These calculated values have been blurred a little, so none is exact

Al migration by the interstitial mechanism in Y2O3 (space group Ia-3) (bixbyite, charge +1) was studied in approximate r²SCAN, where its Em (3D) equals 0.92 eV.

A defect pair of interstitial hydrogen and a missing lanthanum atom in rhombohedral lanthanum aluminum oxide (space group R-3c, no. 167) was studied in approximate HSE06 (remark: the host may rearrange around v_La–H_i(+1); the host may rearrange around v_La–H_i(0)), where its ε(+/0) − Ev equals 0.65 eV.

Within approximate HSE06, a defect pair of interstitial hydrogen and a substitutional beryllium impurity at the boron site in hexagonal boron nitride is found to have a binding energy Eb ((Be_B-H_i) (q = 0) from Be_B (q = -1) + H_i (q = +1), > 0 is attractive) of 1.87 eV.

Within approximate HSE06, Li_i migration in HfO2 (hafnium dioxide) (space group Pca2_1, no. 29) (polar orthorhombic, q = +1) is found to have an E_mig along [0 0 1] of 1.38 eV.

A defect pair of a substitutional yttrium impurity at the zirconium site and a substitutional lanthanum impurity at the zirconium site in HfZrO4 (HZO) (space group Pc, no. 7) (ordered alloy) was studied in approximate HSE06 (remark: the host may rearrange around La_Zr–Y_Zr(+1); the host may rearrange around La_Zr(+1)), where its binding energy Eb ((La_Zr-Y_Zr) (q = +1) from La_Zr (q = +1) + Y_Zr (q = 0), > 0 is attractive) equals 1.15 eV.

Within approximate r²SCAN, diffusion of silicon-site bismuth via silicon vacancies in SiC (silicon carbide) (space group P6_3mc, no. 186) (4H, q = -2, unpaired electrons: 1) is found to have an energy barrier for migration within the (0 0 1) plane of 2.93 eV.

A defect pair of a missing silicon atom and a substitutional phosphorus impurity at the silicon site in zinc-blende SiGe (ordered alloy) was studied in approximate HSE06 (remark: P_Si–v_Si(-3) can rearrange into a lower defect; P_Si–v_Si can rearrange into a lower defect; P_Si(+1) can rearrange into a lower defect), where its binding energy Eb ((P_Si-V_Si) (q = -3) from P_Si (q = +1) + V_Si (q = -3) + e⁻, > 0 is attractive) equals 0.78 eV.

Ar_i migration in ZnSe (zinc(II) selenide) (q = 0) was studied in approximate HSE06, where its Em (3D) equals 0.78 eV.